compound	method	remark	E [GPa]
Sb6Te87Se7 glass (at.%)	ML-r2SCAN+rVV10	a learned potential made the glass	19.2
amorphous Y84Mg16 oxide	ML-r2SCAN+rVV10	a learned potential made the glass	112